Rough figures, taken from calculations and perturbed at random

Migration of the helium interstitial in hcp cobalt metal was studied in approximate DFT-r2SCAN, where its barrier to long-range migration in three dimensions equals 0.67 eV.
Within approximate DFT-HSE06, migration of the cobalt interstitial in germanium (Ge) (1+ charge state, unpaired electrons: 2) (remark: The search reached its limit of time before it had tried every likely hop, so a lower path is likelier than usual) is found to have a barrier to long-range migration in three dimensions of 0.46 eV.
Within approximate DFT-r2SCAN, migration of the O_Si–v_Si pair in 3C-carborundum (2- charge state, unpaired electrons: 2) (remark: If the spin changes on the way, to 0 unpaired electrons, the barrier in r2SCAN could be as low as 6.79 eV; If the spin changes on the way, to 0 unpaired electrons, the barrier in HSE06 could be as low as 6.85 eV; In r2SCAN, in the smaller cell, this record's own spin lies at only 7.41 eV at the highest saddle of the path with 0 unpaired electrons) is found to have a barrier to long-range migration in three dimensions of 8.44 eV.
Migration of the In_B–v_B pair in zinc blende boron nitride (3- charge state) was studied in approximate DFT-r2SCAN, where its barrier to long-range migration in three dimensions equals 3.67 eV.